NiNb2Ge2 (P4/mbm) was studied in ML-r2SCAN, where its interband imaginary permittivity ε″ at 1.5 eV equals 26.4.
Within ML-r2SCAN, MoKAsO$_{6}$ (#46) is found to have a ΔE(VB1–VB2) of 0.035 eV.